formula & space group & case & method & result \\
\hline
Na$_{2}$TeO$_{4}$ & No. 70 & absolute temperature 300 K & ML-DFT-r2SCAN & lattice thermal conductivity κ$_{pure}$ of isotopically pure material 1.69 W m-1 K-1 \\
BaSb2O6 & C2/c & - & ML-DFT-r2SCAN & average lattice thermal conductivity κ$_{L}$ at 300 K without isotope scattering (Boltzmann transport equation, r2SCAN) 5.5 W m-1 K-1 \\
NiAs-type BeS & - & absolute temperature 300 K & ML-r2SCAN+rVV10 & lattice thermal conductivity κ$_{pure}$ of isotopically pure material 12.9 W m-1 K-1 \\
PbBAsS$_{5}$ & No. 144 & absolute temperature 300 K & ML-DFT-r2SCAN & lattice thermal conductivity κ$_{pure}$ of isotopically pure material 0.56 W m-1 K-1 \\
Ni$_{3}$(AsO$_{4}$)$_{2}$ & No. 14 & absolute temperature 300 K & ML-r2SCAN+U & lattice thermal conductivity κ$_{pure}$ of isotopically pure material 9.6 W m-1 K-1 \\
KSrP & No. 2 & absolute temperature 300 K & ML-r2SCAN+rVV10 & lattice thermal conductivity κ$_{pure}$ of isotopically pure material 1.37 W m-1 K-1 \\
V3Fe4SbAs4O24 & P312 & at 300 K & ML-r2SCAN+U & lattice thermal conductivity κ$_{pure}$ of isotopically pure material 6.3 W m-1 K-1 \\
La$_{3}$Ag$_{3}$Bi$_{4}$ & No. 220 & temperature: 300 & ML-DFT-r2SCAN & average lattice thermal conductivity κ$_{L}$ at 300 K without isotope scattering (Boltzmann transport equation, r2SCAN) 1.48 W m-1 K-1 \\
Ca$_{2}$Zn$_{2}$Sb$_{2}$O & No. 194 & absolute temperature 300 K & ML-r2SCAN+rVV10 & lattice thermal conductivity κ$_{pure}$ of isotopically pure material 3.05 W m-1 K-1 \\
CrHfTaO6 & P42nm & at 300 K & ML-r2SCAN+U & lattice thermal conductivity κ$_{pure}$ of isotopically pure material 11.1 W m-1 K-1 \\
Na$_{2}$ZnGeO$_{4}$ & No. 31 & absolute temperature 300 K & ML-DFT-r2SCAN & lattice thermal conductivity κ$_{pure}$ of isotopically pure material 7.6 W m-1 K-1 \\
Sr$_{3}$HfO$_{5}$ & No. 62 & absolute temperature 300 K & ML-DFT-r2SCAN & lattice thermal conductivity κ$_{pure}$ of isotopically pure material 2.65 W m-1 K-1 \\